Estimated by a model fitted to DFT

Compound; Space group; System; Functional; Remark; (-1/-2) defect level above the top of the valence band [eV]
Hf1 O2; Pca21, No. 29; W substituting for Hf next to Si substituting for Hf (WHf–SiHf); surrogate HSE; shallow levels aren't counted; 4.97